Machine-learning estimates, not calculations

estimated hybrid DFT (HSE06) gives interstitial fluorine complexed with an oxygen-site vacancy in α-quartz silica (space group #154) a pairing energy ((V(O)-F(i))[-] formed from V(O)[0] + F(i)[-], isolated defects minus complex) of 0.49 eV. ML-predicted hybrid DFT (HSE06) gives a substitutional tin impurity at the hafnium site complexed with a substitutional lutetium impurity at the hafnium site in monoclinic hafnium oxide a pairing energy ((Lu(Hf)-Sn(Hf))[+] formed from Lu(Hf)[+] + Sn(Hf)[0], isolated defects minus complex) of 0.16 eV. ML-estimated hybrid DFT (HSE06) predicts that interstitial beryllium complexed with a substitutional fluorine impurity at the sulfur site in 2H-molybdenum disulfide has a pairing energy ((F(S)-Be(i))[-] formed from F(S)[-] + Be(i)[0], isolated defects minus complex) of 1.2 eV. estimated hybrid DFT (HSE06) gives Hf on Ga's site next to interstitial F in wurtzite GaN (space group P63mc) (remark: shallow levels aren't counted) a (+/0) charge transition level above the VBM of 0.23 eV.